Estimated by a model fitted to DFT

the CrB(111)/Ti₂O(0001) interface was studied in ML-predicted r2SCAN+rVV10, where its W_sep equals 5.42 J/m².